According to ML-r2SCAN, InO8P2Y [P-3m1] has an effective mass of electrons of 0.6 m_0.